Estimates from a network trained on simulations for known or invented materials:

We ran ML-DFT-HSE06 on Ti7Ga3TeCl3O19 in P2_1 and found that its estimated energy band gap is 3.4 eV.
When CsNpWO6 in Imma is calculated with ML-DFT-HSE06, the estimated energy band gap is 2.2 eV.
When Cd2PdPbO6 in R3 is calculated with ML-DFT-HSE06, the estimated energy band gap is 1.8 eV.
When ZnHfTeO6 in P321 is calculated with ML-DFT-HSE06, the estimated energy band gap is 4.4 eV.
When LiRu7Rh4 in P-6m2 is calculated with ML-DFT-HSE06, the estimated energy band gap is 0.0 eV.
We ran ML-DFT-HSE06 on GaRhSe3 in Pnma and found that its estimated energy band gap is 1.9 eV.
When C13H10CrO5S in P-1 is calculated with ML-DFT-HSE06, the estimated energy band gap is 3.4 eV.
We ran ML-HSEsol on NaGaP2S6 in Fdd2 and found that its estimated energy band gap is 3.4 eV.
When Rb2MgHfO2F4 in P4/mmm is calculated with ML-DD-RSH-CAM with spin-orbit coupling, the estimated energy band gap is 7.8 eV.
We ran ML-HSEsol on SiSn3Te2As4O24 in Ama2 and found that its estimated energy band gap is 4.0 eV.
When RbYMgF6 in P-31c is calculated with ML-DFT-HSE06, the estimated energy band gap is 9.0 eV.
When Cs3PdFe3Te8 in P3m1 is calculated with ML-DFT-HSE06, the estimated energy band gap is 0.0 eV.
When Na8ThSi6Se18 in R-3m is calculated with ML-DFT-HSE06, the estimated energy band gap is 2.9 eV.
We ran ML-DD-r²SCANH with spin-orbit coupling on Ca2GaNbO6 in P21/c and found that its estimated energy band gap is 6.1 eV.
When Rb2AlH5 in P4/mmm is calculated with ML-DFT-HSE06, the estimated energy band gap is 3.3 eV.
We ran ML-DFT-HSE06 on NaHSO4 in P1 and found that its estimated energy band gap is 7.7 eV.